# Estimates from a network trained on simulations for real and hypothetical materials

We ran ML-r2SCAN on Fe4Cr3Al (Pmmm) and found that its bulk modulus is 128 GPa.
When La2NiPdO6 (P21/c, No. 14) is calculated with ML-r2SCAN+U, the bulk modulus is 168 GPa.